Source of all values: a machine-learned model estimating the named method's output, not calculations or measurements. Some random noise has been added.

For the dopant segregation energy (best interface site relative to the semiconductor interior, negative if the interface is preferred) for substitutional Sn on the Si site located at the Si(001)/Hf5Ge3 boundary (remark: an idealized interface), the estimated r2SCAN value is -0.55 eV.
In estimated HSE06, the association energy (energy released on pairing, with all species neutral) associated with a pair of adjacent defects in monoclinic HfO2 comprising one Pd atom in place of a host Hf atom and N substituting for O is 1.15 eV.
Estimated r2SCAN+rVV10 puts the relaxed work of separation (cost per unit area of detaching the film, with the impurity on the more favourable face) for the Pt(001)-on-corundum-type In2O3(0001) interface carrying S at a dose of 1.2e15 cm^-2 (remark: this method failed a lab check: a work of adhesion's change between two substrates) at 0.52 J/m².
Within the estimated r2SCAN approximation, the relaxed work of separation (impurity left on the energetically preferred surface) for the Ni(111)/ZrO2(001) (baddeleyite structure) stack with 8.7 atoms/nm² of H between the layers (remark: not checked against measurements) takes the value 0.6 J/m2.
The segregation energy (minimum dopant energy over interface sites minus its energy within the semiconductor) for one Au atom in an interstitial position at the interface between Mo3Ga (relaxed from COD 4003990) and Si(110) (remark: an idealized interface), according to estimated r2SCAN, is about -2.2 eV.
Method: estimated r2SCAN; property: work of separation (relaxed separated slabs minus the joined interface, per unit area, with the impurity on its preferred side); structure: Sb(0001) on WO2(111) (tugarinovite structure) with Cl impurities at 4.6e14 cm⁻² where the two meet (remark: not checked against measurements); value: 0.0 J/m².
Within estimated HSE06, the neutral complex binding energy for the first-neighbour pair formed by Bi substituting for Ge and substitutional Ga on the Si site in SiGe, ordered as zinc blende (the real alloy is random) comes to about 1.7 eV.
For the pairwise binding energy of one W atom in place of a host Ga atom with Nb occupying one Ga site as its nearest neighbour in Ga2O3 (remark: all defects neutral), estimated HSE06 yields -0.71 eV.
Estimated r2SCAN predicts the segregation energy per atom (most stable interface position minus a position inside the semiconductor) for one B atom in place of a host Ge atom at the buried interface of W (bcc)-covered Ge(110) (remark: an idealized interface) to be -0.8 eV.
Modelling the interface between Rh(111) and antifluorite-type Li2O(111) containing Cl at an areal density of 7.4 nm^-2 (remark: this method failed a lab check: a work of adhesion's change between two substrates) with estimated r2SCAN+rVV10, one finds that the relaxed work of separation (impurity left on the energetically preferred surface) is about 0.69 J/m².
Evaluating the segregation energy (best interface site versus semiconductor bulk, negative values favour pile-up) for the Sb_Si substitutional defect at the Si(001) face beneath a layer of YRh2 (relaxed from COD 1537870) (remark: an idealized interface) with estimated r2SCAN gives -0.72 eV.
Method: estimated HSE06; property: sequential binding energy (energy with which the preformed neutral cluster holds one further neutral interstitial); structure: the vacancy-dopant cluster BiV in silicon after capturing a single Ni interstitial; value: about 2.6 eV.
With exchange and correlation described by estimated r2SCAN, the relaxed work of separation (cost per unit area of detaching the film, with the impurity on the more favourable face) for an overlayer of Ni(111) on LaOBr(001) (matlockite structure) with S at an areal density of 7.0 nm^-2 at the buried interface (remark: not checked against measurements) is 0.04 J/m2.
Turning to TiN(001)/LaPO4(010) (monazite structure) with 7.0e14 atoms/cm² of B between film and substrate (remark: not checked against measurements), the estimated r2SCAN work of separation after relaxation amounts to 0.49 J/m2.
In the case of a pair of adjacent defects in WS2 (P63/mmc) comprising an extra Li atom between lattice sites and interstitial Ta (remark: all defects neutral), the binding energy from estimated HSE06 is about 0.6 eV.
